Estimates from a network trained on simulations for possibly hypothetical materials:

Sr2AlGeP in C2, at T = 300 K | ML-r²SCAN | κ_lat 2.08 W/(m·K)
RbAgThSe3 in P1, at T = 300 K | ML-r2SCAN+rVV10 | κ_lat 0.99 W/(m·K)
LuBi2O4Cl in P4/mmm, at T = 300 K | ML-r²SCAN | κ_lat 6.5 W/(m·K)
NaCr3O8 in C2/m, at T = 300 K | ML-r2SCAN+U | κ_lat 2.61 W/(m·K)
K4Mo2SeSO12 in P-1, at 300 K | ML-r²SCAN | κ_lat 0.76 W/(m·K)
Mg2HgCdSe4 in I-42m, at T = 300 K | ML-r2SCAN+rVV10 | κ_lat 1.90 W/(m·K)
LaMn7Cd7SnAs8O48 in P1, at T = 300 K | ML-r2SCAN+U | κ_lat 2.77 W/(m·K)
VMg2InO6 in R3, at T = 300 K | ML-r²SCAN | κ_lat 5.1 W/(m·K)
Cr2Te2O7F2 in P-1, at T = 300 K | ML-r2SCAN+U+rVV10 | κ_lat 4.4 W/(m·K)
AgSi2AuO6 in C2/c, at T = 300 K | ML-r²SCAN | κ_lat 2.99 W/(m·K)
Cs2HgGeS4 in Pmn21, at 300 K | ML-r²SCAN | κ_lat 0.44 W/(m·K)
CsGdSe2O8 in C2/c, at T = 300 K | ML-r²SCAN | κ_lat 0.98 W/(m·K)
Na2NiZrS4 in C2/c, at T = 300 K | ML-r2SCAN+rVV10 | κ_lat 2.00 W/(m·K)
KAuCl3 in I4/mmm, at T = 300 K | ML-r2SCAN+rVV10 | κ_lat 0.53 W/(m·K)
Y2WN4 in Pnma, at T = 300 K | ML-r²SCAN | κ_lat 9.3 W/(m·K)
Er2MgS4 in Fd-3m, at T = 300 K | ML-r2SCAN+rVV10 | κ_lat 8.2 W/(m·K)